Predictions of a model fitted to DFT.

Compound	Symmetry	Theory	Adsorption energy E_ads of H₂O calculated with the HSE06 hybrid functional [eV]
Pd₄Ga₄Zr₃Dy(0001) slab	P3̄, no. 147	an ML model of the study of adsorption in HSE06 (starting from r2SCAN's structures)	-0.99